Machine-learning estimates for materials that may not exist (not calculations).

formula  symmetry  case  theory  remark  result
La₇ScS₇O  R3m  -  ML-DFT (r2SCAN)  -  formation energy -2.4 eV/atom
TiSnGe₂Se₆  R3  -  ML-r2SCAN and r2SCAN+rVV10  -  static relative permittivity 24
Cu₂Ga  R3m  -  ML-DFT (r2SCAN)  -  ω_p 7.8 eV
Na₂HfS₃  Fddd  -  ML-GW (G0W0@r2SCAN)  -  predicted VBM–CBM gap 3.6 eV
CeMnN2  I-42d  (110) surface  ML-DFT (r2SCAN)  -  vacuum work function 2.9 eV
GaAs/Al0.6875Ga0.3125As0.125P0.875 on GaAs(001)  -  -  ML-HSE06 + SOC  this method failed a lab check  electron barrier from the first layer into the second layer -0.1 eV
olivine-type Ca₂SiSe₄  -  Co on the Ca site  ML-r2SCAN+rVV10 with HSE06 band edges  further charges may be stable  E(0/−1) - E_VBM 2.6 eV
Na₃Ba₃GaP₄  Iba2  -  ML-r2SCAN+rVV10  without LO-TO splitting  highest-frequency Γ mode without LO–TO splitting 298 cm-1
Sr₂CuO₂(O₂)  P-1  -  ML-r2SCAN+U  -  average electron effective mass 2.7 m₀
tetragonal copper aluminum diselenide (101)/cubic lead selenide (100)  -  -  ML-r2SCAN+rVV10 with HSE06 band edges  -  hole barrier from the film into the substrate -0.6 eV
Ti2CuGa3  P63/mmc  (10-11) surface  ML-DFT (r2SCAN)  -  surface energy 1.6 J/m2
C₁₇H₁₄NOP  P-1  -  ML-r2SCAN+rVV10  -  bulk modulus K 12 GPa
(1 1 1)-oriented TeO₂ surface  C2/m  -  ML-r2SCAN+rVV10  -  surface energy 0.4 J/m2
fcc aluminum(111)/pyrochlore bismuth ruthenate (111)  -  -  ML-r2SCAN+rVV10  this method failed a lab check  ideal work of separation 3.0 J/m2
InBa₂BiO₆  C2/m  -  ML-DFT (r2SCAN)  -  valence-band hole effective mass 1.4 m₀
MnFePd6  P4/mmm  (114) surface  ML-DFT (r2SCAN)  -  vacuum work function 4.8 eV